Estimates, from a fitted model

Property summary for TlCu2SbSe4: ML-estimated longitudinal acoustic velocity, 3.37 km/s.